Estimated by a model fitted to DFT

We ran ML-r2SCAN+rVV10 on Fm-3m Pb(100) on I-42m Ag2BaGeS4(001) (remark: this method failed a lab check: work of separation) and found that its work of separation is 0.53 J/m².
We ran ML-r2SCAN+rVV10 on hexagonal NbN(10-11) deposited on orthorhombic NiSi(001) and found that its work of separation is 3.59 J/m².
When rhombohedral As(0001) deposited on rhombohedral Bi2Te3(0001) is calculated with ML-r2SCAN+rVV10 (remark: this method failed a lab check: work of separation), the work of separation is 0.26 J/m².
When rhombohedral Y2C(0001) deposited on cubic LaPb3(111) is calculated with ML-r2SCAN+rVV10, the work of separation is 2.08 J/m².
When cubic NiMnSb(100) deposited on hexagonal Hf(0001) is calculated with ML-r2SCAN+rVV10, the work of separation is 3.78 J/m².
When the interface between Ce(001) and orthorhombic perovskite-type CaSnO3(001) is calculated with ML-r2SCAN+rVV10 (remark: this method failed a lab check: a work of adhesion's change between two substrates), the work of separation is 3.62 J/m².
When R-3m PdCoO2(0001) on P63/mmc K3As(0001) is calculated with ML-r2SCAN+rVV10 (remark: this method failed a lab check: work of separation), the work of separation is 2.21 J/m².
When cubic C(110) deposited on tetragonal Ba2HfS4(001) is calculated with ML-r2SCAN+rVV10, the work of separation is 0.91 J/m².
When tetragonal Mn3Ga(001) deposited on rutile-type RuO2(100) is calculated with ML-r2SCAN+rVV10, the work of separation is 4.18 J/m².
When body-centered cubic Li(110) deposited on hexagonal BN(0001) is calculated with ML-r2SCAN+rVV10 (remark: this method failed a lab check: work of separation), the work of separation is 0.19 J/m².
When monoclinic TaAs2(10-1) deposited on B1 NaH(100) is calculated with ML-r2SCAN+rVV10 (remark: this method failed a lab check: work of separation), the work of separation is 0.39 J/m².
When hexagonal PtSn(10-10) deposited on chalcopyrite MgGeAs2(110) is calculated with ML-r2SCAN+rVV10 (remark: this method failed a lab check: work of separation), the work of separation is 1.47 J/m².
When hexagonal Hf5Ge3(10-10) deposited on orthorhombic SrBi2Ta2O9(100) is calculated with ML-r2SCAN+rVV10 (remark: this method failed a lab check: work of separation), the work of separation is 4.07 J/m².
We ran ML-r2SCAN+rVV10 on trigonal Sb2Te(0001) deposited on tetragonal TiAl(101) and found that its work of separation is 1.29 J/m².
We ran ML-r2SCAN+rVV10 on monoclinic NbAs2(10-1) deposited on trigonal SrMg2As2(10-11) (remark: this method failed a lab check: work of separation) and found that its work of separation is 0.65 J/m².
We ran ML-r2SCAN+rVV10 on P63/mmc CrSb(10-10) on P63/mmc Mg(0001) and found that its work of separation is 1.38 J/m².